Surrogate-model predictions

ML-r2SCAN+rVV10 predicts that a trigonal Ti2O(10-10)/tetragonal MoO2(100) junction has a work of separation W_sep of 4.51 J/m².
ML-r2SCAN+rVV10 predicts that a L12 VIr3(110)/bcc Na(100) junction has a work of separation W_sep of 2 J/m².
ML-r2SCAN+rVV10 predicts that a tetragonal Fe2B(101)/rhombohedral TlBiS2(01-12) junction (remark: this method failed a lab check: work of separation) has a work of separation W_sep of 1.48 J/m².
ML-r2SCAN+rVV10 predicts that an α-Al(100)/hexagonal MnAs(10-11) junction has a work of separation W_sep of 1.9 J/m².
ML-r2SCAN+rVV10 gives an orthorhombic Ru2Si(001)/trigonal Nd2O2Se(01-11) junction (remark: this method failed a lab check: work of separation) a work of separation W_sep of 1.47 J/m².
ML-r2SCAN+rVV10 predicts that Pnma PtSi(100) on P6/mmm BaAg5(10-10) has a work of separation W_sep of 2.38 J/m².
ML-r2SCAN+rVV10 gives an α-Al(111)/monoclinic TaSe3(001) junction a work of separation W_sep of 0.84 J/m².
ML-r2SCAN+rVV10 gives a hexagonal MgB2(10-11)/orthorhombic TcP3(100) junction (remark: this method failed a lab check: work of separation) a work of separation W_sep of 2.06 J/m².
ML-r2SCAN+rVV10 gives Cmcm VB(010) on Cmce LaOS(201) (remark: this method failed a lab check: work of separation) a work of separation W_sep of 2.36 J/m².
ML-r2SCAN+rVV10 predicts that a bcc V(100)/rhombohedral RbSmS2(10-14) junction (remark: this method failed a lab check: work of separation) has a work of separation W_sep of 1.69 J/m².
ML-r2SCAN+rVV10 gives a tetragonal TaO2(110)/bcc Cr(110) junction a work of separation W_sep of 2.56 J/m².
ML-r2SCAN+rVV10 predicts that a spinel Co3O4(110)/orthorhombic Sr2Nb2O7(010) junction has a work of separation W_sep of 1.24 J/m².
ML-r2SCAN+rVV10 gives Cmc21 WP2(010) on P4/mmm CuAu(110) a work of separation W_sep of 1.97 J/m².
ML-r2SCAN+rVV10 gives F-43m AlP(100) on I-4 Cu2ZnSnSe4(100) a work of separation W_sep of 1.82 J/m².
ML-r2SCAN+rVV10 predicts that R-3m BaTiF6(10-10) on R-3m RbHoO2(10-14) has a work of separation W_sep of 0.59 J/m².
ML-r2SCAN+rVV10 predicts that I41/amd Mo2N(001) on Pnma BiCuS2(001) (remark: this method failed a lab check: work of separation) has a work of separation W_sep of 1.67 J/m².
ML-r2SCAN+rVV10 gives P21/c MoO2(10-1) on R-3 ZnPtF6(01-12) (remark: this method failed a lab check: work of separation) a work of separation W_sep of 1.11 J/m².
ML-r2SCAN+rVV10 gives Pmmn Cu3Al(100) on Fm-3m Ag(110) a work of separation W_sep of 2.3 J/m².
ML-r2SCAN+rVV10 gives an orthorhombic Ag5SbS4(110)/trigonal SrZn2As2(0001) junction a work of separation W_sep of 0.58 J/m².
ML-r2SCAN+rVV10 gives a cubic Laves phase PrPt2(100)/half-Heusler VFeSb(100) junction (remark: this method failed a lab check: work of separation) a work of separation W_sep of 3.25 J/m².
ML-r2SCAN+rVV10 predicts that a tetragonal La2O2Te(101)/rhombohedral Ba2PCl(0001) junction has a work of separation W_sep of 0.25 J/m².
ML-r2SCAN+rVV10 predicts that a rhombohedral PdCoO2(01-15)/hexagonal LaSeF(0001) junction (remark: this method failed a lab check: work of separation) has a work of separation W_sep of 1.75 J/m².
ML-r2SCAN+rVV10 predicts that a tetragonal TaAs(101)/hexagonal Ta3AlC2(0001) junction has a work of separation W_sep of 4.04 J/m².
ML-r2SCAN+rVV10 predicts that a film of Y(0001) on Y2Si2O7(110) (remark: this method failed a lab check: a work of adhesion's change between two substrates) has a work of separation W_sep of 1.42 J/m².
ML-r2SCAN+rVV10 predicts that a fcc Pt(100)/trigonal ZrTe2(0001) junction has a work of separation W_sep of 1.58 J/m².
ML-r2SCAN+rVV10 gives an α-Pt2Si(112)/monoclinic XeF4(10-2) junction (remark: this method failed a lab check: work of separation) a work of separation W_sep of 2.34 J/m².
ML-r2SCAN+rVV10 predicts that Pm-3m LaMg(100) on Fd-3m SrPd2(100) has a work of separation W_sep of 2.46 J/m².
ML-r2SCAN+rVV10 predicts that a tetragonal ZrSiS(001)/cubic ZrRh3(100) junction has a work of separation W_sep of 2.27 J/m².
ML-r2SCAN+rVV10 gives a rhombohedral Ni3S2(01-12)/tetragonal Ga2Te5(121) junction (remark: this method failed a lab check: work of separation) a work of separation W_sep of 1.27 J/m².
ML-r2SCAN+rVV10 predicts that a bct Pa(110)/tetragonal Mo5Si3(101) junction has a work of separation W_sep of 4.33 J/m².
ML-r2SCAN+rVV10 predicts that a tetragonal Cr5B3(001)/M'-GdTaO4(001) junction (remark: this method failed a lab check: work of separation) has a work of separation W_sep of 2.89 J/m².
ML-r2SCAN+rVV10 predicts that a cubic VN(100)/trigonal ZrSe2(0001) junction (remark: this method failed a lab check: work of separation) has a work of separation W_sep of 0.7 J/m².